Pb2DyNbO6(100) (space group C2/c), from the bulk band edges; ML-r2SCAN (remark: 4f levels left out); valence band maximum below the vacuum level 5.3 eV
a-Si0.66Sc0.27Y0.07O0.915N0.61; an ML model of a learned potential; mass density 3.2 g cm⁻³
NaLiZnO2(101) (space group P4/nmm); ML-r2SCAN; valence band maximum below the vacuum level 4.0 eV
Sb22Ge9Si8Ag61 metallic glass; ML-r²SCAN+rVV10 (remark: a learned potential made the glass); formation energy 0.2 eV atom⁻¹
W2Li7Ga3 (space group Immm); ML-r2SCAN; bulk elastic modulus 55 GPa
orthorhombic Sr3Sn2O7(100) grown on pyrite-type copper disulfide (100); ML-r²SCAN+rVV10 (remark: this method failed a lab check); ideal work of separation 0.5 J/m2
Ga3BPb2Br16 (space group C2/c); ML-r²SCAN+rVV10; m_h* 8 m0
Sr5LaPt4 (space group C2/m); ML-r2SCAN; G-modulus 17 GPa
PdAs2 on 4H-SiC(0001); ML-r2SCAN; energy per unit interface area 1.7 J/m2
ruthenium dioxide/aluminum nitride (10-10) Schottky junction; ML-r2SCAN; energy per unit interface area -1.4 J/m2
NiIr3Ge4 (space group Pm); ML-r2SCAN; ΔH_f -0.3 eV atom⁻¹
a-As28Ge16Se45S11; ML-r2SCAN (remark: a learned potential made the glass); static dielectric constant 10
La12V5Al (space group Immm); ML-r2SCAN; ħω_p 1.7 eV
Sc2Nb2C3 (space group C2/m); ML-r2SCAN; bulk elastic modulus 173 GPa
Ta2Se contact to monolayer hafnium disulfide; ML-r²SCAN+rVV10; work per unit area to rigidly separate the interface 0.4 J/m2
Li3Lu3Fe2Ge (space group P-62m); ML-r2SCAN; predicted band gap 0.0 eV
Ca6La3Al3Pd11 (space group P-31m); ML-r2SCAN; electrical resistivity at 300 K 39 micro-ohm cm
LiYO2 (space group P21/c); ML-r2SCAN; average electron effective mass 0.5 m0
SrZnPH (space group P3m1); ML-r2SCAN; average electron effective mass 0.4 m0
a-Ge29Ga12Si12Te47; ML-r²SCAN+D3 (remark: a learned potential made the glass); formation energy 0.0 eV atom⁻¹
Nb (niobium metal), lanthanum dissolved at low concentration; ML-r2SCAN; solution enthalpy referenced to the pure solute element 2.0 eV
Sr3AlSb2P (space group Cmce), temperature: 300; ML-r2SCAN; lattice contribution to the thermal conductivity at 300 K (directional average, single isotope per element, r2SCAN + BTE) 1.7 W/mK
Pm-3m Ca3PN(110) on I-42d CuAlSe2(110); ML-r²SCAN+rVV10 with HSE06 band edges; valence-band offset (film minus the substrate) 1.4 eV
SrxPb1−xTiO3 (x = 0.5)/BaxSr1−xTiO3 (x = 0.5) heterostructure on LaAlO3(001); an ML model of a dielectric-dependent hybrid+SOC (remark: this method failed a lab check); valence-band offset (first layer minus the second layer) 1.0 eV
H11C7SN14F (space group P21/c); ML-r²SCAN+rVV10; m_h* 9 m0
YB12 on diamond(111); ML-r2SCAN; energy per unit interface area 2.5 J/m2
Sc4NiSn (space group P4/mmm); ML-r2SCAN; predicted band gap 0.0 eV
Zr3Cu2Al9 (space group Immm); ML-r2SCAN; predicted band gap 0.0 eV
Sr2ScBiTe2 (space group I-42d); ML-r²SCAN, quasi-harmonic to first order; r²SCAN orientation-averaged coefficient of linear thermal expansion at 300 K 14 ×10⁻⁶ K⁻¹
ε-GaSe(0001)/cubic cadmium telluride (110); ML-r²SCAN+rVV10 with HSE06 band edges; valence-band offset (film minus the substrate) 0.0 eV
NiMg2Te3 (space group P21/m); ML-HSE06; predicted band gap 0.0 eV
Ac2PN3 (space group Cmce); ML-r2SCAN; m_h* 0.8 m0